copper neptunium vanadium oxide (CuNpVO₆) [Imma, orthorhombic] by ML-r²SCAN shifted to the HSE06 gap → birefringence at long wavelengths 0.23
Ir(111) on MoN(0001) (δ-MoN structure) by ML-r²SCAN+rVV10 (remark: this method failed a lab check) → contact angle 82 degrees
ordered Si₀.₅Ge₀.₅Ag₂AsPO₈ [P1, triclinic] by ML-r2SCAN → elastic constant (C33) 93 GPa
BeIn₂Ga₆Hg₃Se₁₆ [P2₁/m, monoclinic] by ML-r2SCAN → electron density of states mass 0.15 m_e
rubidium arsenide (RbAs₃) [I4/mcm, tetragonal] by ML-r2SCAN → estimated gap slope with log volume 1.3 eV
Sc-W-Mn compound ScWMn₄ [F4̄3m, cubic] by ML-r2SCAN → estimated band gap with spin-orbit coupling 0.0 eV
Sr₆La₄Zn₃Ga₂Pt₅ [Cmcm, orthorhombic] by ML-r2SCAN → unscreened plasma energy of free electrons 2.1 eV
cadmium beryllium sulfide (Cd₃BeS₄) [P4̄3m, cubic] by ML-r2SCAN → mean phonon frequency 220 cm-1